Machine-learning estimates (not simulated directly).

[ML-DFT (r2SCAN)] Ba3Ca3Be2ZnAs6 in C2/c: formation energy per atom = -1.1 eV/atom
[ML-r2SCAN+rVV10] Sr6CoSb2 in P-62m: formation energy per atom = -0.6 eV/atom